# Values estimated by a neural network for real and hypothetical materials (not simulated directly)

Crystal & Space group & Case & Functional & Remark & Result \\
\hline
Si/Si1−xGex (x = 0.78125) on a (110) Si0.8125Ge0.1875 substrate & - & - & ML-HSE06 + SOC & this method failed a lab check & CBO (second layer − the first layer) 0.25 eV \\
Mg in W at 600 K & - & - & ML-r2SCAN & - & free energy of grain boundary segregation -0.77 eV \\
RbNd2NaS4 & Cmcm, no. 63 & - & ML-r2SCAN & - & ion-clamped dielectric constant 4.70 \\
Sr5Ti10P4S10N6 & Pc, no. 7 & N_i center & ML-r²SCAN with HSE06 band edges & further charges may be stable & (0/−) acceptor level above the valence band 0.57 eV \\
Mg (0001)/MnIr (101) & - & - & ML-r²SCAN+rVV10 & this method failed a lab check & interface separation energy 2.80 J/m² \\
LaAlO3/NaTaO3 on LaAlO3(001) & - & - & an ML model of a dielectric-dependent hybrid + SOC & this method failed a lab check & VBO (first layer − the second layer) 0.29 eV \\
La4AlFeSi4 & R3m & - & ML-r2SCAN & - & shear elastic modulus 44.9 GPa \\
FeAl6 (001)/Sb2Te3 (0001) stack & - & - & ML-r²SCAN+rVV10 with HSE06 band edges & this method failed a lab check & electron barrier height -0.15 eV \\
Sr3TlRhO6 & P2_1/c, no. 14 & - & ML-r2SCAN & - & effective mass of a hole (m*_h) 3.9 m_e \\
FeZn & Cmmm & (201) surface & ML-r2SCAN & - & surface energy per unit area 1.72 J/m² \\
La3LuO6 & P2_1/c, no. 14 & - & ML-r2SCAN & without LO-TO splitting & highest phonon wavenumber at q = 0 (without LO–TO splitting) 590 1/cm \\
CaSi2/SiGe (100) & - & - & ML-r2SCAN & - & interfacial energy σ 0.39 J/m² \\
KNb0.75Sb0.25O3/PbZrO3 on KTaO3(001) & - & - & an ML model of a dielectric-dependent hybrid + SOC & this method failed a lab check & CBO (second layer − the first layer) 0.98 eV \\
CaSO4 & P2/c, no. 13 & - & ML-r2SCAN & - & r2SCAN-BTE orientationally averaged lattice thermal conductivity at 300 K in the isotopically pure limit 2.38 W/mK \\
Cs2FeP2O6 & C2/m & - & ML-r²SCAN+U & - & formation energy from the elements -2.32 eV/atom \\
TiVAu2 & I4_1/amd, no. 141 & - & ML-r²SCAN, quasi-harmonic to first order & - & r²SCAN orientation-averaged coefficient of linear thermal expansion at 300 K 11.7 ppm/°C \\